Estimates, from a fitted model

Each compound, then its ML-estimated bulk modulus [GPa]
Sn2Si = 59
Na0.94Rb0.06NiAs3O9 = 60
TeAsRu = 121
SnTe0.225O0.675 = 34.2
Pt2Zr2YbSr2 = 58
Fe2EuN2 = 93
Ba0.048Sr0.072Mn2.43Al1.98Fe0.47Ge3O12 = 169
Al2Yb3B3O12 [Ia-3d] = 184